zinc diphosphide in Pna21; ML-r²SCAN; piezoelectric voltage constant g33 maximized over crystal orientation 4 mV m/N
Cu3TeS3Cl in R3m; ML-r²SCAN; piezoelectric voltage constant g33 maximized over crystal orientation 52 mV m/N